Crystal  Symmetry  Case  Functional  Result
CoTeO3  No. 61  temperature: 300  ML-DFT (r2SCAN)  isotope-pure κph at T = 300 K, averaged over directions (BTE, r2SCAN) 2.6 W/m·K
RuSi26C27  F-43m  at 300 K  ML-DFT (r2SCAN)  lattice contribution to thermal conductivity in the isotopically pure limit 227 W/m·K
Fe3Se2F5  No. 62  temp. 300 K  ML-DFT (r2SCAN)  lattice contribution to thermal conductivity in the isotopically pure limit 2.9 W/m·K
Cs5Rb3Zr3Te12Au8  No. 3  temp. 300 K  ML-r²SCAN+rVV10  lattice contribution to thermal conductivity in the isotopically pure limit 0.25 W/m·K
RbSbO3  No. 148  -  ML-DFT (r2SCAN)  isotope-pure κph at T = 300 K, averaged over directions (BTE, r2SCAN) 5 W/m·K
In2TeO6  No. 136  temperature: 300  ML-DFT (r2SCAN)  isotope-pure κph at T = 300 K, averaged over directions (BTE, r2SCAN) 20 W/m·K
anti-bixbyite Mg3Sb2  -  temp. 300 K  ML-DFT (r2SCAN)  lattice contribution to thermal conductivity in the isotopically pure limit 4 W/m·K
GeSiAs2  No. 8  -  ML-DFT (r2SCAN)  isotope-pure κph at T = 300 K, averaged over directions (BTE, r2SCAN) 25 W/m·K
Na3LiGaTe3As  No. 216  temp. 300 K  ML-r²SCAN+rVV10  lattice contribution to thermal conductivity in the isotopically pure limit 0.7 W/m·K
TmYTe3  No. 63  temp. 300 K  ML-r²SCAN+rVV10  lattice contribution to thermal conductivity in the isotopically pure limit 1.5 W/m·K
ScAgTe2  No. 156  temperature: 300  ML-DFT (r2SCAN)  isotope-pure κph at T = 300 K, averaged over directions (BTE, r2SCAN) 0.9 W/m·K
SrCa2GeI2  No. 70  temp. 300 K  ML-r²SCAN+rVV10  lattice contribution to thermal conductivity in the isotopically pure limit 1.0 W/m·K